formula & symmetry & system & functional & remark & result \\
\hline
orthorhombic NaLiSi2O5 & No. 62 & - & ML-r2SCAN & - & bulk modulus 56 GPa \\
Si/AlxGa1−xAs (x = 0.5) heterostructure on InP(001) & - & - & ML-HSE06+SOC & this method failed a lab check & barrier height for electrons going from Si to Al0.5Ga0.5As 0.83 eV \\
rhombohedral Mg2FePO6 & No. 146 & - & ML-r2SCAN+U & without LO-TO splitting & highest Γ-point phonon frequency 847 cm-1 \\
orthorhombic LiMg2AlO4 & No. 26 & substitutional chlorine impurity at the oxygen site, in the growth limit that most favours this defect & ML-r2SCAN with HSE06 band edges & further charges may be stable & energy of defect formation with the Fermi level at the gap centre 0.86 eV \\
Ge/Al0.4375Ga0.5625As on Zn0.125Cd0.875Se(001) & - & - & ML-HSE06+SOC & this method failed a lab check & barrier height for holes going from Ge to Al0.4375Ga0.5625As 0.73 eV \\
single-layer PdS2 contacted by CuZn(110) & - & - & ML-r2SCAN+rVV10 & - & work of adhesion W_adh for rigid separation 1.00 J/m^2 \\
single-layer TiS3 contacted by Fe(110) & - & - & ML-r2SCAN+rVV10 & - & work of adhesion W_adh for rigid separation 3.70 J/m^2 \\
monoclinic Ba2ZnSb2 & No. 11 & - & ML-HSE06 & - & electronic dielectric constant 10.1 \\
Fm-3m NaF(100) on I-42m Ag2ZnSnS4(110) & - & - & ML-r2SCAN+rVV10 with HSE06 band edges & - & barrier height for holes going from NaF to Ag2ZnSnS4 -3.35 eV \\
monoclinic Mg2GeS4 & No. 14 & - & an ML model of an optimally tuned hybrid with spin-orbit coupling & - & estimated band gap E_g 4.39 eV \\
monoclinic Nb3Se4S2 & No. 12 & - & ML-r2SCAN+rVV10 & - & bare plasma frequency ω_pl 2.35 eV \\
Ca6Si2NF & Fm-3m & - & ML-r2SCAN & - & average electron effective mass 0.141 m0 \\
P4/mmm FePt(100) on F-43m InSb(110) & - & - & ML-r2SCAN+rVV10 & this method failed a lab check & work of interfacial separation 2.40 J/m^2 \\
In0.375Al0.0625Ga0.5625As0.25P0.75/GaAs1−xSbx (x = 0.25) heterostructure on GaP(001) & - & - & ML-HSE06+SOC & this method failed a lab check & barrier height for electrons going from In0.375Al0.0625Ga0.5625As0.25P0.75 to GaAs0.75Sb0.25 -0.08 eV \\
CuPd(110)/B-ended ScB2(0001) (aluminium diboride structure) & - & - & ML-r2SCAN+rVV10 & this method failed a lab check & work of separation (WoS) 4.43 J/m^2 \\
Pa-3 PdSb2(100) on Fm-3m RbBr(100) & - & - & ML-r2SCAN+rVV10 with HSE06 band edges & this method failed a lab check & Schottky barrier to the conduction band 3.13 eV \\
K0.5Na0.5Ta0.75Nb0.25O3/KSbO3 on BaSnO3(001) & - & - & an ML model of a dielectric-dependent hybrid+SOC & this method failed a lab check & barrier height for holes going from K0.5Na0.5Ta0.75Nb0.25O3 to KSbO3 0.18 eV \\
(110)-oriented orthorhombic Ru3GeS8 surface & No. 21 & - & ML-r2SCAN & - & specific surface energy 0.79 J/m^2 \\
tetragonal RbLiS & No. 129 & - & ML-r2SCAN+rVV10 & - & Tr(κ_L)/3 of the isotopically pure material at 300 K (BTE, r2SCAN functional) 2.76 W m-1 K-1 \\
glassy Si–Ta–Y–La–O–N (21.5 at.% Si, 9.7 at.% Ta, 3.2 at.% Y, 1.4 at.% La, 44.3 at.% O and 19.9 at.% N) & - & - & ML-r2SCAN & a learned potential made the glass & formation energy -2.37 eV atom⁻¹ \\
crystalline Mo3Ni–a-ZrO2 interface, interfacial oxygen 2 nm⁻² & - & - & ML-r2SCAN & a learned potential made the glass; this method failed a lab check & eWF 4.13 eV \\
tetragonal KFeP & No. 129 & - & ML-PBEsol & - & ρ(300 K) 37.2 micro-ohm cm \\
TaPd2/GaAs(001) contact & - & - & ML-r2SCAN & - & interface energy 0.76 J/m^2 \\
monoclinic Cu2CdGeTeSe3 & No. 8 & substitutional lithium impurity at the cadmium site & ML-r2SCAN+rVV10 with HSE06 band edges & further charges may be stable & acceptor ionization energy (0/-) 0.03 eV \\
Ba3Ag9In2 & Immm & - & ML-r2SCAN & - & bare plasma frequency ω_pl 3.45 eV \\
glassy GeAsTeSe (atomic ratio Ge:As:Te:Se = 15:35:15:35) & - & - & ML-r2SCAN+D3 & a learned potential made the glass & estimated energy gap excluding band tails 1.39 eV \\
TaB2(0001) (P6/mmm)/PbS(100) (Fm-3m) & - & - & ML-r2SCAN+rVV10 with HSE06 band edges & this method failed a lab check & Schottky barrier to the conduction band 0.04 eV \\
orthorhombic CaAlB3O7 & No. 67 & - & ML-HSE06 & - & electronic dielectric constant 2.99 \\
K2MgZrSe4 & P2/m & - & ML-HSE06 with spin-orbit coupling & - & estimated band gap E_g 1.34 eV \\
tetragonal NiMg2O3 & No. 88 & temperature: 300 K & ML-r2SCAN & - & isotopically pure κ_ph 24.2 W m-1 K-1 \\
In0.125Al0.75Ga0.125As/InxAl1−xAs (x = 0.5625) heterostructure on In0.75Al0.25As(001) & - & - & ML-HSE06+SOC & this method failed a lab check & barrier height for electrons going from In0.125Al0.75Ga0.125As to In0.5625Al0.4375As -0.33 eV \\
orthorhombic Dy2GeO4Te & No. 57 & - & ML-r2SCAN & - & static dielectric constant ε_0 19.7 \\